Approximate values from a learned model for possibly hypothetical materials.

According to ML-r²SCAN, LaNiRhAl in R3m, #160 has an interband ε2 (1.5 eV) of 23.2.